Surrogate-model predictions

[ML-estimated r2SCAN+rVV10] Pnnm PtO2(110) on R-3m CaCN2(01-12): separation work = 1.2 J/m2
[ML-estimated r2SCAN+rVV10] rhombohedral LaAlO₃(11-20) with an orthorhombic GdScO₃(100) overlayer: separation work = 3.5 J/m2
[ML-estimated r2SCAN+rVV10] rhombohedral RbLaS₂(10-14) with an orthorhombic ZrPtGe(001) overlayer (remark: this method failed a lab check: work of separation): separation work = 1 J/m2
[ML-estimated r2SCAN+rVV10] hexagonal YCuO₂(11-20) with a cubic TbAs(100) overlayer (remark: this method failed a lab check: work of separation): separation work = 1.2 J/m2
[ML-estimated r2SCAN+rVV10] trigonal MgBe₂N₂(10-11) with a cubic Ag(111) overlayer (remark: this method failed a lab check: work of separation): separation work = 0.7 J/m2
[ML-estimated r2SCAN+rVV10] cubic Ge(111) with a hexagonal TaSi₂(10-11) overlayer (remark: this method failed a lab check: work of separation): separation work = 2.2 J/m2
[ML-estimated r2SCAN+rVV10] Fm-3m ErAs(100) on P21/c MoO2(010): separation work = 1.3 J/m2
[ML-estimated r2SCAN+rVV10] orthorhombic Ba₂ZnBi₂(110) with a trigonal ThCu₂P₂(0001) overlayer: separation work = 0.8 J/m2
[ML-estimated r2SCAN+rVV10] tetragonal RbAlF₄(001) with a cubic Co₂MnSn(111) overlayer (remark: this method failed a lab check: work of separation): separation work = 0.3 J/m2
[ML-estimated r2SCAN+rVV10] cubic Pd(110) with a tetragonal Pd₄Se(100) overlayer: separation work = 3.4 J/m2
[ML-estimated r2SCAN+rVV10] cubic RbH(110) with a cubic RuAl(100) overlayer (remark: this method failed a lab check: work of separation): separation work = 1.6 J/m2
[ML-estimated r2SCAN+rVV10] Im-3m Ir3Ge7(100) on I4/mcm KN3(001) (remark: this method failed a lab check: work of separation): separation work = 0.7 J/m2